formula  symmetry  method  Im ε_inter at ħω = 5 eV
LiAg6Ta5  Immm  ML-r2SCAN meta-GGA  7.55
Zr2MnSi2  C2/m  ML-r2SCAN meta-GGA  10.2
BaZr8P2Pb2O3  Cm  ML-r2SCAN meta-GGA  7.77
Sr3Pt2Sn4  C2/m  ML-r2SCAN meta-GGA  5.94
LuGa8Bi4  P-6m2  ML-r²SCAN+rVV10  4.55
BaCa7ScAu6  P21/m  ML-r2SCAN meta-GGA  4.90
Ca25Hf8Sc12Si30  Immm  ML-r2SCAN meta-GGA  7.42
La2PdPt4Sb3  I4/mmm  ML-r2SCAN meta-GGA  8.00
LaZn3CoSb2Pd2  P21/m  ML-r²SCAN+rVV10  8.38
Eu4Nb2Ru4W2O21  Fd-3m  ML-r2SCAN meta-GGA  4.58
SnPb8In3  R3m  ML-r2SCAN meta-GGA  2.39
La10Si3Sn5Ge2  Amm2  ML-r2SCAN meta-GGA  8.9
TaCoRhGa  F-43m  ML-r2SCAN meta-GGA  13.7
W4NbGe3  I4/mcm  ML-r2SCAN meta-GGA  14.0
Pt7Cu2  P-31m  ML-r2SCAN meta-GGA  4.69
LaHfZrCu  C2/m  ML-r2SCAN meta-GGA  6.94